Surrogate-model predictions

Calculations on Cl on C's site next to F on C's site in 4H-SiC (P63mc) with estimated HSE yield a pairing energy (neutral defects, positive means attraction) of 1.91 eV.
With estimated HSE, we obtain for a Sn–Na defect pair (Sn<sub>Al</sub>–Na<sub>Al</sub>) in corundum (aluminum oxide) a pairing energy (neutral defects, positive means attraction) of 5.54 eV.